| Compound | Space group | Functional | Formation energy [eV/atom] |
|---|---|---|---|
| B4EuGa3O12 | C2 | ML-r2SCAN+U | -2.58 |
| Na2SrNb2O7 | I4/mmm | ML-hybrid DFT (HSE06) | -2.68 |
| Ni5V(SiO4)6 | R3 | ML-r2SCAN+U | -2.01 |
| Cu3Pu6S4Sc9 | I4/mmm | ML-DFT (r2SCAN) | -0.86 |
| CaCu3Pt2 | P6/mmm | ML-DFT (r2SCAN) | -0.44 |
| AuGa2Sc2 | P4/mbm | ML-DFT (r2SCAN) | -0.73 |
| La8AuAg2 | C2/m | ML-DFT (r2SCAN) | -0.24 |
| Rb8As2Te | Immm | ML-DFT (r2SCAN) | -0.63 |